Approximate values from a learned model for real and hypothetical materials (not simulated directly).

Q: What does ML-r²SCAN+rVV10 give for As1 Se2 Te1 [P1] (temperature: 300)?
A: The mean lattice thermal conductivity with one isotope of each element at 300 K by the Boltzmann equation in r2SCAN is 0.46 W/(m K).

Q: What does ML-r2SCAN give for BiBe2SbO6 [R3] (at 300 K)?
A: The isotopically pure lattice thermal conductivity is 5.0 W/(m K).

Task: estimate the ML-r2SCAN result for K2Mg(H2Se2O7)2·2H2O [P-1] (for T = 300 K).
Answer: isotopically pure lattice thermal conductivity 1.01 W/(m K)

Q: What does ML-r²SCAN+rVV10 give for Pd1 S2 Se4 Sr7 [Pca2_1] (temperature: 300)?
A: The mean lattice thermal conductivity with one isotope of each element at 300 K by the Boltzmann equation in r2SCAN is 3.6 W/(m K).